ML estimates for real and hypothetical materials:

P63/mmc InGaO3(10-12) on Pmn21 Cu2CdGeS4(010)
functional: ML-r2SCAN+rVV10 with HSE06 band edges
valence offset (film less substrate): -2.6 eV

Fm-3m BaS(100) on Immm LiC(101)
functional: ML-r2SCAN+rVV10 with HSE06 band edges
valence offset (film less substrate): 1.5 eV

half-Heusler NbFeSb(100) with a defect chalcopyrite ZnAl2Te4(100) overlayer
functional: ML-r2SCAN+rVV10 with HSE06 band edges
valence offset (film less substrate): 0.0 eV

I-4 ZnGa2S4(100) on Pnma LaBO3(101)
functional: ML-r2SCAN+rVV10 with HSE06 band edges
valence offset (film less substrate): -1.0 eV

tetragonal MgAs4(100) with a tetragonal ScPO4(100) overlayer
functional: ML-r2SCAN+rVV10 with HSE06 band edges
valence offset (film less substrate): -4.2 eV

cubic Si(100) with a cubic PbTe(110) overlayer, fit 2
functional: ML-r2SCAN+rVV10 with HSE06 band edges
valence offset (film less substrate): -0.1 eV

F-43m BP(110) on Pnma LaGaO3(001), fit 2
functional: ML-r2SCAN+rVV10 with HSE06 band edges
valence offset (film less substrate): 3.6 eV

tetragonal CuGaSe2(101) with a rhombohedral KTbS2(0001) overlayer
functional: ML-r2SCAN+rVV10 with HSE06 band edges
remark: 4f levels left out
valence offset (film less substrate): 1.1 eV

cubic BP(110) with a rhombohedral Ba2NF(10-11) overlayer
functional: ML-r2SCAN+rVV10 with HSE06 band edges
valence offset (film less substrate): 0.7 eV

tetragonal SnO2(110) with an orthorhombic Zn2SnO4(001) [spinel (100)] overlayer, fit 3
functional: ML-r2SCAN+rVV10 with HSE06 band edges
valence offset (film less substrate): 1.0 eV

hexagonal BeO(0001)A with a trigonal BaMg2Sb2(0001) overlayer
functional: ML-r2SCAN+rVV10 with HSE06 band edges
valence offset (film less substrate): 4.8 eV

tetragonal CuInS2(103) with a rhombohedral Al2O3(01-12) overlayer, fit 2
functional: ML-r2SCAN+rVV10 with HSE06 band edges
valence offset (film less substrate): -3.1 eV

P63mc CdS(10-10) on Pnma SrY2O4(100), fit 2
functional: ML-r2SCAN+rVV10 with HSE06 band edges
valence offset (film less substrate): 0.3 eV

tetragonal BaCu2O2(100) with a tetragonal Nd2O2Te(103) overlayer
functional: ML-r2SCAN+rVV10 with HSE06 band edges
remark: 4f levels left out
valence offset (film less substrate): 0.9 eV

R-3c InF3(01-12) on Fm-3m Li2O(111)
functional: ML-r2SCAN+rVV10 with HSE06 band edges
valence offset (film less substrate): -5.0 eV

I4/mmm Sr3Ti2O7(001) on F-43m CdS(100), fit 2
functional: ML-r2SCAN+rVV10 with HSE06 band edges
valence offset (film less substrate): -0.4 eV

monoclinic Li3TaO4(001) with an orthorhombic Sr2Sn(100) overlayer
functional: ML-r2SCAN+rVV10 with HSE06 band edges
valence offset (film less substrate): 5.2 eV

rhombohedral KErTe2(0001) with a cubic Si(110) overlayer
functional: ML-r2SCAN+rVV10 with HSE06 band edges
remark: 4f levels left out
valence offset (film less substrate): -0.5 eV

orthorhombic BiInO3(010) with an orthorhombic YF3(101) overlayer
functional: ML-r2SCAN+rVV10 with HSE06 band edges
valence offset (film less substrate): -3.8 eV

F-43m CuBr(110) on P63mc ZnO(10-10)
functional: ML-r2SCAN+rVV10 with HSE06 band edges
valence offset (film less substrate): 1.6 eV

Fm-3m CeO2(111) on I41/a SrAu2O4(112)
functional: ML-r2SCAN+rVV10 with HSE06 band edges
valence offset (film less substrate): -0.7 eV

cubic SrS(100) with an orthorhombic Ca2SiO4(010) overlayer
functional: ML-r2SCAN+rVV10 with HSE06 band edges
valence offset (film less substrate): -1.6 eV

tetragonal BaWO4(101) with an orthorhombic LaYO3(100) overlayer
functional: ML-r2SCAN+rVV10 with HSE06 band edges
valence offset (film less substrate): 1.6 eV

cubic Cs2SnCl6(110) with a tetragonal AgYTe2(001) overlayer
functional: ML-r2SCAN+rVV10 with HSE06 band edges
valence offset (film less substrate): 3.5 eV